To the reader: each result here is what a machine-learned model estimates the named functional would give, not a calculation or measurement. Some random noise has been added.

For reference, the ML-predicted HSE06 binding energy E_b (neutral pair from neutral constituents, energy released on pairing) for a zinc–strontium defect pair (ZnSi–SrSi) in Si is 1.89 eV.
For the binding energy of the added interstitial for an interstitial silver atom attached to a cluster of three Ga substituted next to a vacancy in Si (remark: all defects neutral), the ML-predicted HSE06 value is 3.44 eV.
At the ML-predicted HSE06 level, the binding energy (positive means attraction) for neutral pair from neutral constituents for a pair made of F incorporated on the Ge sublattice and S at an interstitial site in zinc-blende SiGe (ordered alloy phase) is about 3.9 eV.
As for the C_i–Sc_i center in zinc-blende SiGe (F-43m, ordered alloy), the binding energy of the complex (neutral pair from neutral constituents, positive = bound) with ML-predicted HSE06 comes out at about 1.9 eV.
With ML-predicted HSE06, the pair binding energy (positive = bound) for neutral pair from neutral constituents for In on Si's site next to interstitial C in zinc-blende SiGe (F-43m, an ordered alloy) is about 0.9 eV.
If you need the binding energy Eb for neutral pair from neutral constituents (energy cost of separating the pair) for H on Si's site next to interstitial Mn in diamond cubic Si (Fd-3m), ML-predicted HSE06 gives 2.67 eV.
According to ML-predicted HSE06, the pair binding energy for neutral pair from neutral constituents (positive if bound) for the La_Ge–S_Ge pair in diamond-cubic Ge (Fd-3m) equals about 3.01 eV.
ML-predicted HSE06 | the Zr–Y complex (ZrSi–YSi) in zincblende GeSi (ordered alloy structure) | binding energy (positive if they attract) (between neutral defects) | 1.7 eV
Based on ML-predicted HSE06, the binding energy E<sub>b</sub> (energy cost of separating the pair) for neutral pair from neutral constituents for the Li<sub>i</sub>-Hf<sub>Si</sub> complex in Si is estimated at about 0.5 eV.
According to ML-predicted HSE06, the interstitial binding energy (relative to the existing neutral cluster and a distant neutral interstitial, positive if bound) for interstitial manganese attached to the vacancy-dopant cluster Sb3V in Si equals about 1.8 eV.
Within the ML-predicted HSE06 approximation, the Eb for neutral defects (energy released on pairing) for a complex of substitutional iron on the silicon site and substitutional vanadium on the germanium site in zinc-blende Si0.5Ge0.5 (long-range-ordered alloy) takes the value 2.9 eV.
Based on ML-predicted HSE06, the cluster binding energy (isolated neutral vacancy and dopants minus the neutral cluster) for a cluster of two Al and one Te substituted next to a vacancy in Si is estimated at 5.6 eV.
The short answer is that the ML-predicted HSE06 pairing energy for neutral defects (positive if bound) for Se_Ge-B_Si in zinc-blende SiGe (an ordered alloy) is 1.86 eV.
